Estimates, from a fitted model

For each compound: ML-estimated compression modulus [GPa]; ML-estimated enthalpy of formation from the elements [eV/atom]
KZnCl3 | 17.3 -1.82
ZrMoPd | 173 -0.38
manganese silver fluoride (MnAgF3) | 77 -2.23
Sc3BiB4S12 | 50.0 -1.07
Eu-Ni-Sr compound EuNiSr3 | 18.0 -0.13
niobium holmium oxide (NbHo2O4) | 157 -3.46
ytterbium vanadium telluride (YbVTe4) | 36.1 -0.76
Ti(Nb3O4)2 | 217 -2.43